formula	method	remark	result
largely disordered SrZr on amorphous HfO2	ML-r²SCAN	a learned potential made the glass	work of separation W_sep without relaxation 3.33 J/m2
glassy Ta2O5-Al2O3-HfO2 (molar ratio 81.1:7.5:11.3)	ML-r²SCAN with HSE06's shift	a learned potential made the glass; this method failed a lab check	estimated Tauc gap 4.71 eV